Estimates, from a fitted model

For each compound: ML-estimated thermal conductivity [W/(m K)]; ML-estimated Debye temperature θ_D [kelvins]; ML-estimated linear thermal expansion coefficient [10⁻⁶/K]; ML-estimated enthalpy of formation from the elements [eV/atom]; ML-estimated mean atomic volume [Å³]
SrSbS$_2$F = 1.35 243 18.6 -1.88 22
R$\bar{3}$m Ni$_3$Sn$_2$S$_{1.64}$Se$_{0.36}$ = 16.0 275 15.8 -0.42 16.5
Cd$_2$Si = 7.4 273 16.2 0.02 22
Li8La2SeN4 = 2.34 464 17.8 -0.96 13.5
P$\bar{1}$ Cr$_2$Sr$_6$H$_2$N$_8$O = 2.15 354 13.0 -1.14 14.9
Nd3InO6 = 3.56 368 9.5 -3.28 15.5
EuGa2P1.3S0.7 = 3.15 295 11.2 -1.10 22
Mn$_6$ZnCaGe$_4$ = 3.28 398 14.9 -0.26 15.6
Mg0.16SiFe1.84O4 = 2.94 530 8.1 -2.27 10.8
Fe$_4$Pr$_2$Sr$_2$O$_{11}$ = 3.77 449 11.2 -2.63 12.4
Ba2Hf2FeO7 = 2.19 394 8.3 -3.29 14.1
BaY2Te2 = 7.4 195 13.7 -1.47 33
CeICoSe2 = 1.29 179 16.9 -1.25 26
Zn$_3$Ge$_3$BP$_7$ = 11.2 444 6.2 -0.26 18.8
Al$_4$S$_3$ = 3.26 443 11.3 -0.89 19.8
GaInSe$_3$ = 1.05 203 9.8 -0.73 26